According to ML-r²SCAN, Y2Zn16Al intermetallic [R3m, #160] has a bulk modulus of 95 GPa.
At the ML-r²SCAN+rVV10 level, the NaBr (100)/CuInSe2 (101) interface (remark: this method failed a lab check) shows a work of separation of 0.21 J/m².
At the ML-r²SCAN with HSE06 band edges level, the Si (111)–Nb3Ga2 interface, with segregated Sn (remark: this method failed a lab check) shows an electron barrier of 0.40 eV.
According to ML-r²SCAN+rVV10, AgMg(110) on SnO2(101) (rutile structure) (remark: this method failed a lab check) has a work of separation of 2.25 J/m².
At the ML-r²SCAN level, a (0001)-oriented surface of rubidium lanthanum oxide (RbLaO2) [R-3m, #166] (from the bulk band edges) shows an ionization energy of 1.91 eV.
At the ML-HSE06 + SOC level, the GaSb/GaP interface, coherently strained to (001)-oriented GaSb (remark: this method failed a lab check) shows an electron barrier from the first layer into the second of -0.58 eV.
At the ML-r²SCAN with HSE06's shift level, amorphous Ge–As–Se (25 at.% Ge, 16 at.% As and 59 at.% Se) (remark: a learned potential made the glass; this method failed a lab check) shows an estimated Tauc gap of 1.50 eV.
According to ML-r²SCAN+rVV10, a pair of P_Ga and Ga_P antisite defects in potassium gallium phosphide (KGa3P6) [P4212, #90] (charge: 0) has an energy to exchange two nearby atoms of 1.92 eV.
According to ML-r²SCAN+rVV10, amorphous Ge–Se–S (27 at.% Ge, 41 at.% Se and 32 at.% S) (remark: a learned potential made the glass) has a formation energy of -0.18 eV/atom.
At the ML-r²SCAN+U and HSE06 level, thallium potassium manganese fluoride (Tl2KMnF6) [I4/mmm, #139] shows a static permittivity of 16.4.
According to ML-r²SCAN on a learned potential's paths, Ba migration by the vacancy mechanism in Dy2BaGe4O12 [P-1] (charge: 2, path: the easiest) has a migration barrier of 1.76 eV.
According to ML-r²SCAN, amorphous Zr–H (71 at.% Zr and 29 at.% H, density 2.066 g/cm³) (remark: a learned potential made the glass) has a static dielectric constant of 16.4.
According to ML-r²SCAN+rVV10, calcium arsenide (Ca3As2) [P21/m, #11] has a bulk modulus of 42.7 GPa.
According to ML-r²SCAN+rVV10, bilayer NbFeTe4 (remark: this method failed a lab check) has a work of separation of 0.365 J/m².
According to ML-r²SCAN+rVV10 with HSE06 band edges, ThO2 (110) deposited on CaWO4 (112) has a valence offset (film less substrate) of 0.93 eV.
According to ML-r²SCAN+rVV10, a (101)-oriented surface of tantalum cobalt tin oxide (Ta5Co8Sn5O8) [P4/m, #83] has a surface energy of 1.44 J/m2.